Learned estimates of DFT results for possibly hypothetical materials (not first-principles results)

KVB2O6 (space group Cmc2_1) by ML-r2SCAN+U -> rigidity modulus 21.7 GPa
PtAg40Pd15 (space group P1) by ML-r2SCAN -> rigidity modulus 36.8 GPa